Surrogate-model predictions

Formula & Symmetry & System & Theory & Remark & Result \\
\hline
monoclinic HfO$_2$ & #14 & pair made of an iodine-on-oxygen substitution and a phosphorus-on-oxygen substitution (I$_{\mathrm{O}}$–P$_{\mathrm{O}}$) & surrogate DFT-HSE06 & - & association energy (isolated defects minus complex) for I$_{\mathrm{O}}^{•}$ + P$_{\mathrm{O}}^{•••••••}$ → (I$_{\mathrm{O}}$–P$_{\mathrm{O}}$)$^{••••••••}$ -0.26 eV \\
CaF2 & Fm-3m & Ag on Ca's site next to interstitial Li & estimated DFT-HSE06 & shallow levels aren't counted & E(0/+) - E$_{VBM}$ 1.7 eV \\
α-quartz GeO$_2$ & - & pair made of a boron-on-germanium substitution and a titanium-on-germanium substitution (B$_{\mathrm{Ge}}$–Ti$_{\mathrm{Ge}}$) & estimated DFT-HSE06 & shallow levels aren't counted & E$_{CBM}$ - E(-/0) 3.68 eV \\
α-quartz SiO$_2$ & #154 & pair made of an arsenic-on-silicon substitution and a cadmium-on-silicon substitution (As$_{\mathrm{Si}}$–Cd$_{\mathrm{Si}}$) & estimated DFT-HSE06 & - & association energy (isolated defects minus complex) for As$_{\mathrm{Si}}^{•}$ + Cd$_{\mathrm{Si}}$′′ → (As$_{\mathrm{Si}}$–Cd$_{\mathrm{Si}}$)′ 2.41 eV \\
garnet Y$_3$Al$_5$O$_{12}$ & - & oxygen-vacancy-assisted migration of oxygen-site sulfur, +2 charge state & ML-DFT-HSE06 & - & migration barrier 1.8 eV \\
hafnon (HfSiO$_4$) & - & pair made of an aluminum-on-silicon substitution and a beryllium-on-silicon substitution (Al$_{\mathrm{Si}}$–Be$_{\mathrm{Si}}$) & ML-predicted DFT-HSE06 & - & association energy (isolated defects minus complex) for Fermi level at the valence band maximum 0.6 eV \\
hexagonal La$_2$O$_3$ & - & oxygen-vacancy-assisted migration of oxygen-site phosphorus, +1 charge state & estimated DFT-r2SCAN & - & migration barrier 1 eV \\
4H-SiC & - & N$_{\mathrm{i}}$ diffusion, -3 charge state & ML-estimated DFT-r2SCAN & - & migration barrier 2.48 eV \\